cubic Be$_{16}$Cd$_8$TeSe$_{21}$S$_2$ (F$\bar{4}$3m)
functional: ML-DFT (r2SCAN)
mean LO phonon frequency ω$_{LO}$: 40 meV